Estimates, from a fitted model

Each compound, then its ML-estimated enthalpy of formation ΔH_f [eV/atom]
NbH5 = 0.05
BiInLa2O6 = -2.6
Bi2AgPbSe3Cl3 = -0.64
InBi2Se4H = -0.34
CsMg6V6NO24 = -2.6
Tm2NbTlO6 [Pna21] = -3.1
Mn2N3 [C2/m] = -0.01
CeFeAg2S4 = -1.0
HIO4 = -0.31
SbTeBr [P3m1] = -0.33
ScO2 = -3.3
Ca4RuO6 = -2.7
BaHCl3 = -2.1
NaBrF4 [I4/mcm] = -1.6
RbCeCs2F6 = -3.5
H3N2 [Pnma] = -0.05
Na3ScHg3F12 = -2.6
SiAg8Se6 = -0.23
Cd2C3 = 0.50
SrCoF4 = -3.2
K2Ba2Ho4Ni3O12 = -2.8
Ag2AlF5 = -2.5
PbBr4 = -0.56
Sn9Se4S6 = -0.50
NbN0.784S0.196 [Fm-3m] = -1.1
LiIn3F10 = -2.8
K2FeO2 = -1.6
EuCrS4 = -1.3
BiYbCa = -0.9
Na3GaN2 = -0.33
SbS = -0.27
Rb2PbBr6 = -1.3